Surrogate-model predictions

LiGaO₂(010)–CuZn(110) interface by estimated r2SCAN+rVV10 (remark: this method failed a lab check: a work of adhesion's change between two substrates) → separation work 1.23 J/m2
Ga₂AsP(001) [zincblende (100)]/t-HfO₂(001) stack by estimated r2SCAN+rVV10 → ideal work of separation (W_sep) 0.56 J/m2
SrMg(100)/LuIr₂(100) stack by estimated r2SCAN+rVV10 → ideal work of separation (W_sep) 3.01 J/m2
YPt₂(111)/Na(110) stack by estimated r2SCAN+rVV10 → ideal work of separation (W_sep) 1.61 J/m2
Pnma IrGe(011) on Pnma PdSi(011) by estimated r2SCAN+rVV10 → ideal work of separation (W_sep) 3.55 J/m2
PbBr₂(101)/Nb₂O₅(001) stack by estimated r2SCAN+rVV10 → ideal work of separation (W_sep) 0.45 J/m2
W₂B(101)–TiAl(101) interface by estimated r2SCAN+rVV10 (remark: this method has passed no lab check, and failed one on pairs that react) → separation work 4.47 J/m2
BaMoO₃(100)/K₂SiF₆(111) stack by estimated r2SCAN+rVV10 (remark: this method failed a lab check: work of separation) → ideal work of separation (W_sep) 0.59 J/m2
C2/m TaTe2(20-1) on Fm-3m Cu(110) by estimated r2SCAN+rVV10 → ideal work of separation (W_sep) 1.23 J/m2
TiSi₂(010) (Cmcm)/Cs₂S₃(010) stack by estimated r2SCAN+rVV10 (remark: this method failed a lab check: work of separation) → ideal work of separation (W_sep) 1.04 J/m2
Pm-3n Nb3Sn(110) on I4/mmm VNi3(101) by estimated r2SCAN+rVV10 → ideal work of separation (W_sep) 5.13 J/m2
Pd(111)/YP(100) stack by estimated r2SCAN+rVV10 → ideal work of separation (W_sep) 2.77 J/m2
Hf(10-11)/Zr₂InN(0001) stack by estimated r2SCAN+rVV10 → ideal work of separation (W_sep) 3.74 J/m2
AuSn(0001)/Ir₂P(111) stack by estimated r2SCAN+rVV10 → ideal work of separation (W_sep) 2.38 J/m2
PbTe(100)/cubic GaN(110) stack by estimated r2SCAN+rVV10 → ideal work of separation (W_sep) 1 J/m2
Pt₂Si(100)/ZrAl₃(101) stack by estimated r2SCAN+rVV10 → ideal work of separation (W_sep) 3.45 J/m2